Estimates from a network trained on simulations for possibly hypothetical materials (not first-principles results)

- CeO<sub>2</sub>(111) on Cu(111): ML-r2SCAN+rVV10 (remark: this method failed a lab check) ideal work of separation 1.48 J/m^2
- SrIn<sub>2</sub>O<sub>4</sub>(100) on Zr<sub>2</sub>N<sub>2</sub>S(0001): ML-r2SCAN+rVV10 (remark: this method failed a lab check) ideal work of separation 1.77 J/m^2
- tetragonal BaCoSi<sub>3</sub> [I4mm, no. 107], neutral point defect V<sub>Ba</sub>, Ba-rich growth conditions: ML-r²SCAN ΔE<sub>f</sub> 3.23 eV
- In0.625Ga0.375As/In0.375Al0.625As0.9375P0.0625 on InP(001): ML-HSE06+SOC (remark: this method failed a lab check) CBO (second layer − the first layer) 0.79 eV
- YPt<sub>3</sub>(110) on hexagonal CdS(10-10): ML-r2SCAN+rVV10 (remark: this method failed a lab check) ideal work of separation 1.86 J/m^2
- orthorhombic Al<sub>2</sub>GeS<sub>4</sub> [Cccm, no. 66]: ML-r²SCAN hole mass 0.67 m0
- V<sub>3</sub>Os gate electrode on amorphous ZrO<sub>2</sub>: ML-r²SCAN (remark: a learned potential made the glass) work per unit area to separate the interface without relaxation 3.53 J/m^2
- orthorhombic La<sub>2</sub>OS<sub>2</sub> [Pnma, no. 62]: ML-HSE estimated electronic band gap 2.96 eV